Approximate values from a learned model:

LiYS2 [R-3m] by ML-G0W0 with spin-orbit coupling -> predicted energy band gap 3.53 eV
Na3Mg3ReTe2O10 [P213] by ML-HSE06 -> predicted energy band gap 2.74 eV